formula, functional, remark, electron Schottky barrier [eV]
LaNi3 on AlN(10-10), ML-r2SCAN with HSE06 band edges, this method failed a lab check, 2.78
ZnO(000-1)–GdB2 interface, ML-r2SCAN with HSE06 band edges, this method failed a lab check; 4f levels left out, -0.13
3C-SiC(001)–V2H interface, ML-r2SCAN with HSE06 band edges, this method failed a lab check, 0.36
BeTe(001)–Lu3Si5 interface, ML-r2SCAN with HSE06 band edges, this method failed a lab check, 1.60
PdCu3 on AlGaN2(0001), ML-r2SCAN with HSE06 band edges, this method failed a lab check, 1.97
LaTe on AlN(0001), ML-r2SCAN with HSE06 band edges, this method failed a lab check, 0.90
SiGe(110)–ScGa3 interface, ML-r2SCAN with HSE06 band edges, this method failed a lab check, 0.60
HfGe2 on BAs(110), ML-r2SCAN with HSE06 band edges, this method failed a lab check, 1.49
"Er5Si3 on Si(001), with segregated Ge", ML-r2SCAN with HSE06 band edges, this method failed a lab check; 4f levels left out, 0.21
diamond(001)–FeB4 interface, ML-r2SCAN with HSE06 band edges, this method failed a lab check, 4.55
NiGa on SiGe(001), ML-r2SCAN with HSE06 band edges, this method failed a lab check, 0.70
Cd2SeTe(001)–Au5Sn interface, ML-r2SCAN with HSE06 band edges, this method failed a lab check, 0.12
O-terminated diamond(111)–HfH2 interface, ML-r2SCAN with HSE06 band edges, this method failed a lab check, 3.67
SiGe(001)–Mg3La interface, ML-r2SCAN with HSE06 band edges, this method failed a lab check, 0.36
AlGaSb2(001)–ZrPd3 interface, ML-r2SCAN with HSE06 band edges, this method failed a lab check, 0.51
Ta on 6H-SiC(000-1), ML-r2SCAN with HSE06 band edges, this method failed a lab check, 0.57
Mo2S3 on GaN(000-1), ML-r2SCAN with HSE06 band edges, this method failed a lab check, 1.97
AuCu on Si(110), ML-r2SCAN with HSE06 band edges, this method failed a lab check, 0.66
Y5Si3 on Ge(110), ML-r2SCAN with HSE06 band edges, this method failed a lab check, 0.52
c-BN(110)–HfN interface, ML-r2SCAN with HSE06 band edges, this method failed a lab check, 3.15
GaN(0001)–HfB2 interface, ML-r2SCAN with HSE06 band edges, this method failed a lab check, 1.59
AlN(000-1)–YS interface, ML-r2SCAN with HSE06 band edges, this method failed a lab check, 1.92
GaN(10-10)–TiRe interface, ML-r2SCAN with HSE06 band edges, this method failed a lab check, 0.65
O-terminated diamond(001)–LaNi3 interface, ML-r2SCAN with HSE06 band edges, this method failed a lab check, 3.81